ML-DFT (r2SCAN) gives amorphous SiO2/HfO2 with an oxide layer of 75% V and 25% Th (remark: a learned potential made the glass; this method failed a lab check; the HfO2 is largely crystalline) a threshold voltage shift ΔV_th of -0.238 V.